Crystal & Theory & Remark & n-type SBH [eV] \\
\hline
LaZn$_{5}$ deposited on CdZnTe$_{2}$ (110) & ML-r²SCAN with HSE06 band edges & this method failed a lab check & 0.34 \\